These calculated values have been blurred a little, so none is exact

approximate HSE06 hybrid DFT predicts that nitrogen substituting for oxygen next to germanium substituting for indium in bixbyite indium(III) oxide has a charge-state transition level (+3/0) under the CBM of 1.28 eV.
approximate HSE06 hybrid DFT gives hafnium substituting for aluminum next to germanium substituting for aluminum in 2H-aluminum nitride a charge-state transition level (-1/-2) under the CBM of 0.35 eV.